Estimated by a model fitted to DFT

{"compound": "P63/mmc CuS(0001) on R-3c AlF3(0001)", "method": "ML-r2SCAN+rVV10", "remark": "this method failed a lab check: work of separation", "work of separation [J/m²]": 0.6}
{"compound": "hexagonal AlB2 (0001)/hexagonal Si3N4 (0001) stack", "method": "ML-r2SCAN+rVV10", "remark": "this method failed a lab check: work of separation", "work of separation [J/m²]": 2.2}
{"compound": "Hf (0001) coating on TiO2 (110) (rutile structure)", "method": "ML-r2SCAN+rVV10", "remark": "this method failed a lab check: a work of adhesion's change between two substrates", "work of separation [J/m²]": 3.2}
{"compound": "P63/mmc CuS(0001) on P-3m1 MgAl2C2(10-11)", "method": "ML-r2SCAN+rVV10", "remark": "this method failed a lab check: work of separation", "work of separation [J/m²]": 1.5}
{"compound": "orthorhombic Cu3Al (100)/cubic Ti3AlC (111) stack", "method": "ML-r2SCAN+rVV10", "work of separation [J/m²]": 3.6}
{"compound": "cubic LaSe (100)/hexagonal AlTi4N3 (0001) stack", "method": "ML-r2SCAN+rVV10", "work of separation [J/m²]": 2.1}
{"compound": "Fm-3m TbAs(100) on I-42d AgAlSe2(110)", "method": "ML-r2SCAN+rVV10", "remark": "this method failed a lab check: work of separation", "work of separation [J/m²]": 0.7}
{"compound": "tetragonal FeNi (101)/trigonal AlPO4 (0001) stack", "method": "ML-r2SCAN+rVV10", "remark": "this method failed a lab check: work of separation", "work of separation [J/m²]": 1.7}
{"compound": "tetragonal Ni3P (110)/hexagonal Tb (10-10) stack", "method": "ML-r2SCAN+rVV10", "work of separation [J/m²]": 3.4}
{"compound": "cubic TiTc (110)/tetragonal Mo2N (100) stack", "method": "ML-r2SCAN+rVV10", "work of separation [J/m²]": 4.6}
{"compound": "cubic Pd (111)/cubic LaMg (110) stack", "method": "ML-r2SCAN+rVV10", "work of separation [J/m²]": 4.1}
{"compound": "cubic Co (100)/cubic Li (100) stack", "method": "ML-r2SCAN+rVV10", "work of separation [J/m²]": 2.3}
{"compound": "hexagonal Nb5N6 (10-10)/tetragonal InBi (001) stack", "method": "ML-r2SCAN+rVV10", "work of separation [J/m²]": 1.6}
{"compound": "hexagonal Pd2Ge (10-10)/hexagonal MoP (0001) stack", "method": "ML-r2SCAN+rVV10", "work of separation [J/m²]": 4}
{"compound": "cubic PbTiO3 (110)/cubic ZnSe (110) stack", "method": "ML-r2SCAN+rVV10", "work of separation [J/m²]": 1.1}
{"compound": "cubic LaTe (100)/orthorhombic CaCl2 (100) stack", "method": "ML-r2SCAN+rVV10", "remark": "this method failed a lab check: work of separation", "work of separation [J/m²]": 0.3}
{"compound": "hexagonal Mo2GaC (10-12)/cubic Ag (110) stack", "method": "ML-r2SCAN+rVV10", "work of separation [J/m²]": 2.2}
{"compound": "P63cm GdInO3(11-20) on P6322 CaTa4O11(11-20)", "method": "ML-r2SCAN+rVV10", "work of separation [J/m²]": 2.6}
{"compound": "tetragonal FePt (001)/tetragonal Nb4N5 (001) stack", "method": "ML-r2SCAN+rVV10", "work of separation [J/m²]": 2.9}
{"compound": "tetragonal K2HgO2 (001)/hexagonal ZnO (11-20) stack", "method": "ML-r2SCAN+rVV10", "work of separation [J/m²]": 0.9}
{"compound": "CuAu (101) coating on BiOCl (001) (matlockite type)", "method": "ML-r2SCAN+rVV10", "remark": "this method failed a lab check: a work of adhesion's change between two substrates", "work of separation [J/m²]": 0.4}
{"compound": "cubic Pt (100)/rhombohedral NaErS2 (0001) stack", "method": "ML-r2SCAN+rVV10", "remark": "this method failed a lab check: work of separation", "work of separation [J/m²]": 0.7}
{"compound": "Pbcn FeAl3Si2(100) on P4/nmm NaMgAs(001)", "method": "ML-r2SCAN+rVV10", "remark": "this method failed a lab check: work of separation", "work of separation [J/m²]": 0.7}
{"compound": "cubic HgPo (100)/cubic SrS (100) stack", "method": "ML-r2SCAN+rVV10", "remark": "this method failed a lab check: work of separation", "work of separation [J/m²]": 0.7}